Estimated by a model fitted to DFT

4H-SiC in P63mc, no. 186, substitutional As impurity at the C site paired with a substitutional vanadium impurity at the Si site / estimated HSE06 (remark: shallow levels aren't counted) / (2+/1+) CTL below the CBM 2.48 eV
wurtzite AlN, interstitial Ni atom as a nearest neighbour of an extra H atom between lattice sites / ML-estimated HSE06 (remark: shallow levels aren't counted) / transition level below conduction band (0/-1) 2.08 eV
HfO2 in Pca21, complex of a W atom occupying a Hf site and an extra, interstitial C atom / surrogate HSE06 (remark: shallow levels aren't counted) / charge transition level (+1/0) below the conduction band minimum 2.77 eV